Crystal, Space group, System, Theory, Remark, Result
CoGa2TeS3, P1, -, ML-r2SCAN and HSE06, -, total (electronic + ionic) dielectric constant 9
tetragonal Ta2NiRhB2 (tantalum nickel rhodium boride), P4mm, -, ML-r²SCAN, -, shear modulus G 145 GPa
K2As, R-3m, -, "ML-r2SCAN+rVV10, quasi-harmonic to first order", -, average linear CTE at 300 K (r2SCAN) 29 ppm/K
cubic TiNi4Ge (titanium nickel germanide), F-43m, (110) face, ML-r²SCAN, -, adsorption energy E_ads of S at the r2SCAN level -2.7 eV
Ti(0001) on ZrO2(110) (polar orthorhombic hafnia structure), -, -, ML-r2SCAN+rVV10 with HSE06 band edges, -, n-type Schottky barrier height 1.1 eV
tetragonal Sr4Mg3Ga intermetallic, P4/mmm, -, ML-r²SCAN, -, estimated bandgap 0.0 eV
AlVO(BO3), P21/m, -, ML-r2SCAN+U, -, average electron effective mass 0.8 m_0
amorphous Ge28Te47S25, -, -, ML-r2SCAN with HSE06's shift, a learned potential made the glass; this method failed a lab check, estimated Tauc-plot optical bandgap 0.8 eV
orthorhombic Cs2LiHgCl5 (cesium lithium mercury chloride), Cmc2_1, -, ML-r2SCAN+rVV10, -, ΔEf -1.8 eV atom⁻¹
"interface of InAlAs (In content 43.75%) with GaAsSb (Sb content 12.5%), strained to Ge (110)", -, -, ML-HSE06+SOC, this method failed a lab check, ΔEv (In0.4375Al0.5625As relative to GaAs0.875Sb0.125) -0.3 eV
Li3MgGa2, C2/m, -, "ML-r2SCAN+rVV10, from the Fermi surface", -, mean intraband plasma frequency 5.1 eV
"interface of In0.25Ga0.75As0.0625Sb0.9375 with InGaSb (In content 18.75%), strained to GaSb (110)", -, -, ML-HSE06+SOC, this method failed a lab check, ΔEc (In0.1875Ga0.8125Sb relative to In0.25Ga0.75As0.0625Sb0.9375) 0.1 eV
monoclinic AgAs5P(10-1) surface, P2/m, -, ML-r²SCAN, -, surface energy γ 0.3 J/m^2
TiH2/AlN(000-1) metal-semiconductor junction, -, -, ML-r2SCAN with HSE06 band edges, this method failed a lab check, n-type Schottky barrier height 1.8 eV
amorphous S68Ta24Y8 oxide, -, -, ML-HSE06, a learned potential made the glass, estimated bandgap with tail states 4.8 eV
triclinic Al2O23ScSr6Y3, P-1, -, ML-r²SCAN, -, average electron effective mass 1.6 m_0
monoclinic ZrMoO5 (zirconium molybdenum oxide), C2/c, -, ML-GW (G0W0@HSE06), -, estimated bandgap 4.8 eV
"interface of β-InLuO3 with β-Ga2O3, strained to β-Ga2O3 (−201)", -, -, an ML model of a dielectric-dependent hybrid+SOC, this method failed a lab check, ΔEc (β-Ga2O3 relative to β-InLuO3) -0.5 eV
body-centered cubic rhenium, -, Mn in dilute solid solution, ML-r²SCAN, -, solution energy relative to the elemental solute 0.0 eV
tetragonal Mg3Al2O6 (magnesium aluminum oxide), I4/mmm, "O vacancy migration, ion charge: -2, path: the easiest", ML-HSE06 on a learned potential's paths, -, activation energy for migration 0.8 eV
orthorhombic Ca4Al3Ge (calcium aluminum germanide), Pmm2, "Ge–Ca exchange defect, charge: 0", ML-r²SCAN, -, total energy change on exchanging the positions of two nearby atoms 3.0 eV
MgGeO3(11-1)/NiS(11-20) junction, -, -, ML-r2SCAN+rVV10, this method failed a lab check, work per unit area to separate the interface into two free surfaces 0.7 J/m^2
Bi(01-12)–1L BiOBr interface, -, -, ML-r2SCAN+rVV10 with HSE06 band edges, this method failed a lab check, n-type Schottky barrier height -0.3 eV
tetragonal ClHYb(102) surface, P4/nmm, -, ML-r²SCAN, -, ionization potential 2.3 eV
monoclinic GeNb4S2Se20Si7(101) surface, P2_1, -, ML-r2SCAN+rVV10, -, surface energy γ 0.3 J/m^2
tetragonal HgLi2S4Si2Te2, I-42m, -, ML-r2SCAN+rVV10, -, K0 32 GPa
Ga4AlAs5, R3m, (11-20) surface, ML-r2SCAN+rVV10, -, ionization potential 5.3 eV
LiF(110) (rock salt type)–Zn(0001) interface, -, -, ML-r2SCAN+rVV10 with HSE06 band edges, -, n-type Schottky barrier height 5.7 eV
rhombohedral Bi2Se4Sr3Te2, R-3m, -, ML-vdW-DF-cx, -, ΔEf -1.2 eV atom⁻¹
"melt-quenched amorphous Si0.375N0.625:H (28 at.% H, mass density 2.581 g cm⁻³)", -, -, ML-r2SCAN+rVV10, a learned potential made the glass, formation energy relative to the pure elements -0.8 eV atom⁻¹
melt-quenched amorphous Ta0.42Mg0.34Y0.24Ox, -, -, ML-HSE06, a learned potential made the glass, estimated bandgap with tail states 5.0 eV
"amorphous ZrO2 covered by largely disordered Al3Ru, with 7 interfacial O atoms per nm²", -, -, ML-r²SCAN, a learned potential made the glass, unrelaxed Wad 3.6 J/m^2